Within ML-r2SCAN, orthorhombic Fe₃NiSn₄ (Cmce) is found to have a lead of parallel spins over the best other order of -8 meV per magnetic atom.
monoclinic CoCuHgNiS₄ (P2₁) was studied in ML-r²SCAN+rVV10, where its lead of parallel spins over the best other order equals -46 meV per magnetic atom.
FeMo(BO3)2 (R-3) was studied in ML-r²SCAN+U, where its lead of parallel spins over the best other order equals -64 meV per magnetic atom.
orthorhombic AlBCo₂ (Amm2) was studied in ML-r2SCAN, where its lead of parallel spins over the best other order equals -8 meV per magnetic atom.